ML estimates

Q: What does an ML model of a dielectric-dependent hybrid+SOC give for Na0.5Ag0.5NbO3/NaTa0.5Sb0.5O3 on Ba0.5Pb0.5TiO3(001) (remark: this method failed a lab check)?
A: The electron barrier from the first layer into the second is 1.20 eV.

Q: What does ML-r2SCAN+rVV10 give for CdAsTe$_3$ in bilayer form (remark: this method failed a lab check)?
A: The work of separation is 0.313 J/m².

Task: estimate the ML-DFT-r2SCAN result for Pd and Cr on each other's sites in Ta9Cr3PdS11 in I-42m (charge: 0).
Answer: energy to exchange two nearby atoms 1.15 eV

Q: What does ML-DFT-r2SCAN give for monoclinic LaNpSe$_4$Tl$_2$ in P2/m, No. 10?
A: The electronic permittivity by r2SCAN is 7.65.

Task: estimate the ML-r2SCAN+rVV10 with HSE06 band edges result for a cubic Sr$_3$SnO(110) contact to monoclinic Ga$_2$O$_3$(100) (remark: this method failed a lab check).
Answer: electron barrier -0.04 eV

Task: estimate the ML-HSE06+SOC result for GaAs0.8125P0.1875/In0.375Al0.625As0.4375P0.5625 on In0.25Ga0.75As(001) (remark: this method failed a lab check).
Answer: electron barrier from the first layer into the second 0.22 eV

Task: estimate the ML-DFT-r2SCAN result for non-crystalline (Ta$_2$O$_5$)$_{0.923}$(TeO$_2$)$_{0.077}$ (remark: a learned potential made the glass).
Answer: static dielectric constant 19.5

Task: estimate the ML-DFT-r2SCAN result for a (111)-oriented surface of orthorhombic B$_2$Co$_5$Nd$_2$ in Cmcm, No. 63.
Answer: surface energy 1.77 J/m²

Task: estimate the ML-r2SCAN+rVV10 result for monoclinic RuSTe in P2$_1$, No. 4.
Answer: formation energy -0.51 eV per atom

Task: estimate the ML-DFT-r2SCAN result for monoclinic Mn$_3$Na$_3$S$_{14}$Sc$_2$ in Cm, No. 8.
Answer: formation energy -1.07 eV per atom

Task: estimate the ML-r2SCAN with HSE06's shift result for non-crystalline (In$_2$O$_3$)$_{0.518}$(Li$_2$O)$_{0.268}$(WO$_3$)$_{0.214}$ (remark: a learned potential made the glass; this method failed a lab check).
Answer: predicted Tauc gap 3.23 eV

Q: What does ML-DFT-r2SCAN give for the a-SiO$_2$/a-HfO$_2$ interface with La–Sn oxide interlayer (cation ratio 50:50, total cation dose 3.6×10¹⁴ cm⁻²) (remark: a learned potential made the glass; this method failed a lab check; the HfO2 is largely crystalline)?
A: The threshold shift is -0.366 V.

Task: estimate the ML-DFT-PBEsol result for triclinic Au$_5$Ca$_4$GeIr$_6$Zn$_2$ in P$\bar{1}$, No. 2.
Answer: bulk modulus 133 GPa

Q: What does ML-DFT-HSE06 give for trigonal Br$_5$F$_{21}$Sc$_{11}$ in P3m1, No. 156?
A: The predicted band gap is 0.86 eV.

Task: estimate the ML-DFT-HSE06 result for a (11$\bar{2}$0)-oriented surface of rhombohedral Ga$_4$P$_4$SZn in R3m, No. 160 (from the bulk band edges).
Answer: ionization potential 5.74 eV

Task: estimate the ML-DFT-HSE06 result for the (110) surface of Ca2SiTe4 in Pnma (from the bulk band edges).
Answer: ionization potential 6.32 eV

Q: What does ML-r2SCAN+rVV10 give for a (211)-oriented surface of cubic Pt$_{17}$TeV$_2$Y$_2$ in Pm$\bar{3}$m, No. 221?
A: The work function is 4.69 eV.

Task: estimate the ML-r2SCAN on a learned potential's paths result for Sn migration by the vacancy mechanism in Sn3Al in P-4m2 (path: the easiest).
Answer: migration barrier 0.32 eV

Q: What does ML-DFT-HSE06 give for amorphous Ge39Si22As29Se10 (remark: a learned potential made the glass)?
A: The predicted gap without tail states is 1.66 eV.

Q: What does ML-r2SCAN+rVV10 with HSE06 band edges give for a cubic Ir(110) contact to rhombohedral YOF(0001) (remark: this method failed a lab check)?
A: The electron barrier is 3.30 eV.

Task: estimate the ML-r2SCAN+rVV10 result for Pb7Sb2F20 in Imm2.
Answer: shear modulus 21.6 GPa

Q: What does ML-r2SCAN+rVV10 give for orthorhombic CsPd$_7$SbTe$_4$ in Pnma, No. 62?
A: The bulk modulus is 62 GPa.

Q: What does ML-r2SCAN+rVV10 give for a (211)-oriented surface of tetragonal ordered Cs$_{0.5}$K$_{0.5}$OH in I4/mcm, No. 140?
A: The ionization potential is 3.74 eV.

Q: What does ML-DFT-r2SCAN give for tetragonal Cu$_5$Pt$_{27}$ in I4/mcm, No. 140?
A: The formation energy is -0.06 eV per atom.